| Crystal | Symmetry | System | Method | Remark | VBM depth below vacuum [eV] |
|---|---|---|---|---|---|
| monoclinic Ba3As2O8 (11-1) surface | #15 | from the bulk band edges | ML-HSE | - | 6.30 |
| monoclinic Zn2As3O6Br (001) surface | #11 | from the bulk band edges | ML-r²SCAN | - | 6.65 |
| rhombohedral Ag2O3 (02-21) surface | #167 | from the bulk band edges | ML-r²SCAN | - | 6.66 |
| monoclinic U4ThO10 (100) surface | #5 | from the bulk band edges | ML-r²SCAN+U | - | 3.43 |
| orthorhombic CuTb2NaS4 (100) surface | #63 | from the bulk band edges | ML-HSE | 4f levels left out | 5.38 |
| AuSrO2 | R-3m | (11-20) surface, from the bulk band edges | ML-HSE | - | 4.55 |
| monoclinic Cr2Ag2TeO6 (110) surface | #12 | from the bulk band edges | ML-r²SCAN | - | 5.19 |
| monoclinic MoCrAl2O6 (001) surface | #15 | from the bulk band edges | ML-r²SCAN+U | - | 5.71 |
| rhombohedral BeSrCs2P2 (11-20) surface | #160 | from the bulk band edges | ML-r²SCAN | - | 2.52 |
| monoclinic CaCu2SiTe2S2 (100) surface | #5 | from the bulk band edges | ML-r²SCAN | - | 4.64 |
| monoclinic Sn2SrO3 (111) surface | #15 | from the bulk band edges | ML-HSE | - | 4.46 |
| rhombohedral Sn2ZnTiHf3O11 (11-20) surface | #160 | from the bulk band edges | ML-HSE | - | 5.79 |